- Ag2CuAsS4 [P1, No. 1], substitutional Nb impurity at the As site (NbAs): ML-HSE (remark: further charges may be stable) acceptor level (−1/0) below Ec 0.11 eV
- zinc-blende MnO, substitutional N impurity at the O site (NO): ML-HSE (remark: further charges may be stable) acceptor level (−1/0) below Ec 0.97 eV
- Ba2InGaO5 [Imma, No. 74], substitutional N impurity at the O site (NO): ML-DD-RSH-CAM (remark: further charges may be stable) acceptor level (−1/0) below Ec 1.91 eV
- Zn2Mo3O8 [P63mc, No. 186], H interstitial (H_i): ML-r2SCAN with HSE06 band edges (remark: further charges may be stable) acceptor level (−1/0) below Ec 0.28 eV
- CaAl2O4 [P21/m, No. 11], substitutional Li impurity at the Ca site (LiCa): ML-HSE (remark: further charges may be stable) acceptor level (−1/0) below Ec 5.93 eV
- MgGa2SiN4 [I-42m, No. 121], substitutional Al impurity at the Si site (AlSi): ML-r2SCAN with HSE06 band edges (remark: further charges may be stable) acceptor level (−1/0) below Ec 3.46 eV
- AgInS2 [Pna21, No. 33], substitutional Mg impurity at the In site (MgIn): ML-HSE (remark: further charges may be stable) acceptor level (−1/0) below Ec 1.54 eV
- Be2SnGeP4 [I-4, No. 82], P vacancy (VP): ML-r2SCAN with HSE06 band edges (remark: further charges may be stable) acceptor level (−1/0) below Ec 0.46 eV
- Ba3Al2As4P2 [R3, No. 146], Al interstitial (Al_i): ML-r2SCAN with HSE06 band edges (remark: further charges may be stable) acceptor level (−1/0) below Ec 0.10 eV
- GdN2SbO9 [C2/c], C on N's site: ML-HSE (remark: further charges may be stable) acceptor level (−1/0) below Ec 2.98 eV
- Ga2SiS3 [Cmc21, No. 36], Ga vacancy (VGa): ML-HSE (remark: further charges may be stable) acceptor level (−1/0) below Ec 1.81 eV
- AlPO4 [P-42c, No. 112], substitutional La impurity at the O site (LaO): ML-r2SCAN+rVV10 with HSE06 band edges (remark: further charges may be stable) acceptor level (−1/0) below Ec 1.87 eV
- Li2HgGeSeTe3 [Cm], N on Se's site: ML-r2SCAN with HSE06 band edges (remark: further charges may be stable) acceptor level (−1/0) below Ec 1.04 eV
- MgGeTe2 [R-3m, No. 166], substitutional N impurity at the Te site (NTe): ML-r2SCAN+rVV10 with HSE06 band edges (remark: further charges may be stable) acceptor level (−1/0) below Ec 0.58 eV
- Be2Te2AsP3 [C2, No. 5], substitutional N impurity at the P site (NP): ML-DD-RSH-CAM (remark: further charges may be stable) acceptor level (−1/0) below Ec 0.27 eV
- Ca2Ti7O16 [R-3], Ti vacancy: ML-HSE (remark: further charges may be stable) acceptor level (−1/0) below Ec 2.78 eV
- HfO2 [Pca21], Y on Hf's site: ML-r2SCAN with HSE06 band edges (remark: further charges may be stable) acceptor level (−1/0) below Ec 5.33 eV
- Ba3InSnTeSe2 [P213], Ba vacancy: ML-r2SCAN+rVV10 with HSE06 band edges (remark: further charges may be stable) acceptor level (−1/0) below Ec 1.03 eV
- BaLaPSe [R3m], P on Se's site: ML-HSE (remark: further charges may be stable) acceptor level (−1/0) below Ec 1.17 eV
- Ag2ZnGeS4 [I-42m, No. 121], antisite Ag on the Zn sublattice (AgZn): ML-HSE (remark: further charges may be stable) acceptor level (−1/0) below Ec 1.43 eV
- SrCaSe2 [R-3m, No. 166], substitutional Li impurity at the Ca site (LiCa): ML-r2SCAN with HSE06 band edges (remark: further charges may be stable) acceptor level (−1/0) below Ec 2.70 eV
- FeF3 [R-3c, No. 167], Fe interstitial (Fe_i): ML-HSE (remark: further charges may be stable) acceptor level (−1/0) below Ec 0.64 eV
- TeO2 [C2/c, No. 15], substitutional Fe impurity at the Te site (FeTe): ML-r2SCAN+rVV10 with HSE06 band edges (remark: further charges may be stable) acceptor level (−1/0) below Ec 3.14 eV
- Ca(SCN)2 [C2/c, No. 15], substitutional Si impurity at the N site (SiN): ML-HSE (remark: further charges may be stable) acceptor level (−1/0) below Ec 1.96 eV